Rough figures, taken from calculations and perturbed at random

crystal & symmetry & system & theory & remark & result \\
\hline
zinc-blende AlAs & - & complex of a single Be atom replacing Al and the Al monovacancy at nearest-neighbour separation & approximate HSE06 & Be_Al–v_Al can rearrange into a lower defect & ε(-2/-3) referenced to the valence band edge 1.89 eV \\
quartz (SiO2) & P3221 & complex of substitutional Al on the Si sublattice and F in place of one O atom & approximate HSE06 & - & binding energy of the pair in charge state +1 0.87 eV \\